Estimates, from a fitted model

Columns: ML-estimated bulk modulus [gigapascals]; ML-estimated Debye temperature θ_D [K]; ML-estimated coefficient of thermal expansion [10⁻⁶/K]; ML-estimated volume per atom [Å³]; ML-estimated fusion temperature [K]
Mg0.06Mn2.94As2 = 68, 290, 20, 16.4, 1300
BiSb = 37.0, 150, 12, 33, 690
Sm2MoO6 = 118, 380, 9, 13.5, 1900
SrFe1.97As0.8P1.2 = 74, 340, 13, 17.5, 1600
EuMg3Ir [I4mm, #107] = 52, 230, 16, 23, 1100
CaHfF6 = 44.6, 300, -1.5, 18.4, 1400
V0.98Se0.02S2 = 52, 330, 15, 17.5, 1300
Cr0.85Mn0.15 = 154, 540, 10, 12.1, 1900